Estimates, from a fitted model

# ML-estimated mean atomic volume [Å³]; ML-estimated enthalpy of formation from the elements [eV/atom]
UInSe: 24.8 -0.98
Th$_3$Mo: 28.0 -0.08
UGe$_7$Au$_3$: 19.07 -0.17
UBr4O: 30.8 -1.69
UV$_2$Sr$_2$O$_{10}$: 14.98 -3.04
AgK3O6Th2: 17.84 -2.68
UPPt: 18.62 -1.12
RbUSi$_2$O$_7$: 15.94 -3.14
Pu2MgFeS6: 20.7 -1.58
Ba2Au2US5: 25.2 -1.55
Pu3Sn: 25.7 -0.54